These calculated values have been blurred a little, so none is exact

- rhombohedral perovskite LaAlO3, N on O's site next to N on O's site: approximate HSE06 transition level for +1/0 relative to the VBM 2.7 eV
- monoclinic ZrO2, C at a site normally held by O and the Al-on-Zr substitution on neighbouring sites: approximate HSE06 energy of the +2/+1 transition above the valence band top 3.59 eV
- wurtzite GaN [P63mc], substitutional Ca on the Ga site and one Cd atom in place of a host Ga atom on neighbouring sites: approximate HSE06 E(-1/-2) − E_VBM 1.02 eV
- α-Al2O3, C in place of one Al atom next to a C_Al substitution: approximate HSE06 transition level above valence band (+3/+2) 0.21 eV
- 4H-SiC, complex of Al occupying one Si site and C on the Si sublattice at nearest-neighbour separation: approximate HSE06 0/-1 ionization level above the VBM 0.14 eV
- m-HfO2, Ca on the Hf sublattice in the first coordination shell of one Sc atom in place of a host Hf atom: approximate HSE06 (remark: the host may rearrange around Ca_Hf–Sc_Hf(-1)) position of the -1/-3 level above the VBM 1.86 eV